Values estimated by a neural network for real and hypothetical materials (not first-principles results):

According to ML-r²SCAN, LiSc2HO3 (Immm, #71) has an energy separation between the two highest valence bands of 1.25 eV.

At the ML-r²SCAN level, Cr2Ni3P (R-3m, #166) shows an Im ε_inter at ħω = 1.5 eV of 32.

At the ML-r²SCAN level, La4N3O (R-3m, #166) shows a reflectivity for light of wavelength 633 nm of 9 %.

According to ML-HSE06, the F_Se defect in BaSe2 (C2/c, #15) (remark: further charges may be stable) has a transition level ε(+/0) measured down from the CBM of 1.1 eV.

At the ML-r2SCAN+rVV10 level, Ba3Ag2Ga2As4 (P-3m1) shows an imaginary part of the dielectric constant at a wavelength of 633 nm of 9.

According to ML-r2SCAN+U+rVV10 shifted to the HSE06 gap, K5CrBr8 (Cmmm, #65) has an α at 589 nm (direct transitions only) of 0 per μm.

According to ML-r²SCAN, Ba2Pt6P3 (P-62m, #189) has a cohesive energy of 5.2 eV atom⁻¹.

According to ML-r2SCAN+rVV10 shifted to the HSE06 gap, Cu4Si2SeS5 (P1) has an energy at which direct absorption first reaches 10 per micrometre of 3.1 eV.